1. K3Mo2O8 in C2/c: ML-r2SCAN+U+rVV10 predicted bandgap 1.85 eV
2. NiPdPb8 in C222: ML-r2SCAN predicted bandgap 0.00 eV
3. amorphous Ta–Sr–La–O (14.7 at.% Ta, 12.5 at.% Sr, 9.5 at.% La and 63.4 at.% O): ML-r2SCAN (remark: a learned potential made the glass) predicted Eg including tail states 3.99 eV
4. Nb2VO6 in C2/m: ML-r2SCAN+U hole mass 16.7 m₀